These calculated values have been blurred a little, so none is exact

formula, symmetry, system, functional, remark, result
α-Al2O3, -, nearest-neighbour configuration of the C-on-Al substitution and a single O vacancy, approximate HSE06, C_Al–v_O can rearrange into a lower defect, binding energy for all-neutral constituents 1.81 eV
"crystalline InGaZnO4, with Ga and Zn ordered in rows", -, Al_Ga-Li_Zn complex, approximate HSE06, -, complex binding energy with E_F at the conduction band's bottom -0.08 eV
cubic GaAs, -, nearest-neighbor pair of a Zn_Ga substitution and a S_As substitution, approximate HSE06, -, binding energy (positive if they attract) (between neutral defects) 1.9 eV
β-Ga2O3, -, Fe_Ga substitutional defect as a nearest neighbour of Ca at a site normally held by Ga, approximate HSE06, -, binding energy with the Fermi level at the conduction band's bottom -0.22 eV
wurtzite GaN, P63mc, Cd replacing a Ga atom next to a Ga atom at an interstitial site, approximate HSE06, -, "binding energy, neutral complex from neutral partners 3.83 eV"
3C-SiC, -, vacant C site adjacent to a vacant Si site, approximate HSE06, v_Si(+1) can rearrange into a lower defect; v_Si can rearrange into a lower defect, binding energy (positive if they attract) (Fermi level at the valence band's top) 2.17 eV
2H-AlN, -, complex of calcium in place of one aluminum atom and magnesium on the aluminum site, approximate HSE06, -, binding energy (positive if they attract) (between neutral defects) 0.35 eV
monoclinic ZrO2, -, F interstitial beside Ga replacing a Zr atom, approximate HSE06, F_i can rearrange into a lower defect, binding energy of the pair in charge state -2 0 eV
α-quartz SiO2, -, Sn_Si-V_Si complex, approximate HSE06, Sn_Si–v_Si(-2) can rearrange into a lower defect; Sn_Si–v_Si(-2) may not be converged; Sn_Si–v_Si can rearrange into a lower defect; the host may rearrange around v_Si(-2), "complex binding energy, Sn_Si(0) + v_Si(-2) → Sn_Si–v_Si(-2) 2.43 eV"
monoclinic HfO2, -, complex of niobium replacing a hafnium atom and silicon replacing a hafnium atom, approximate HSE06, -, binding energy (positive if they attract) (between neutral defects) 0.15 eV
zinc-blende InP, F-43m, substitutional tin on the indium sublattice beside sulfur in place of one phosphorus atom, approximate HSE06, -, complex binding energy with E_F at mid-gap -0.74 eV
HfZrO4, Pc, "nearest-neighbour configuration of N substituting for O and an empty O lattice site, an ordered alloy", approximate HSE06, a level of N_O–v_O may be missing, binding energy (positive if they attract) (N_O(-1) + v_O(+1) → N_O–v_O(0)) 0.26 eV